Predictions of a model fitted to DFT for possibly hypothetical materials

formula & space group & theory & average imaginary part of the interband relative permittivity (800–2500 nm) \\
\hline
MnGaIrRh & I4mm & ML-DFT (r2SCAN) & 29 \\
Pd$_3$ZnIn$_2$ & P$\bar{1}$ & ML-DFT (r2SCAN) & 27 \\
TiV2Fe3W6 & P4/mmm & ML-DFT (r2SCAN) & 53 \\
ScPdNiIn & F$\bar{4}$3m & ML-DFT (r2SCAN) & 25 \\
Ti10Te10PdSe2S4 & P-3m1 & ML-r2SCAN+rVV10 & 23 \\
LaMg$_7$Zr$_7$Sc$_2$Cu$_{15}$ & I$\bar{4}$2m & ML-DFT (r2SCAN) & 41 \\
Au8InAl2 & C2/m & ML-DFT (r2SCAN) & 50 \\
ScZrPtCu & F$\bar{4}$3m & ML-DFT (r2SCAN) & 39 \\
Bi$_2$In$_3$S$_7$ & Pmm2 & ML-r2SCAN+rVV10 & 5 \\
Ba$_3$Rh$_4$Sn$_4$ & I$\bar{4}$3m & ML-DFT (r2SCAN) & 29 \\
Sr2PtGeIn4 & Amm2 & ML-DFT (r2SCAN) & 27 \\
Ca$_3$Hf$_2$ZnIn$_{14}$Rh$_3$ & P4/mmm & ML-DFT (r2SCAN) & 42 \\
Y5Cu3 & P4/mmm & ML-DFT (r2SCAN) & 36 \\
LiPd$_6$Te & Fm$\bar{3}$m & ML-DFT (r2SCAN) & 43 \\
Ca$_{24}$In$_2$Ni$_2$Ge$_{35}$ & Cc & ML-DFT (r2SCAN) & 23 \\
Sr$_4$Au$_2$In$_5$ & P2/m & ML-DFT (r2SCAN) & 36 \\